These calculated values have been blurred a little, so none is exact

With approximate HSE06 hybrid DFT, we obtain for a N–vacancy defect pair (N_O–V_O) in periclase (MgO) a binding energy for neutral pair from neutral constituents (positive = bound) of 1.77 eV. With approximate HSE06 hybrid DFT, we obtain for an As–P defect pair (As_N–P_N) in wurtzite GaN in P6₃mc, No. 186 a transition level ε(+/0) measured from the VBM of 1.24 eV.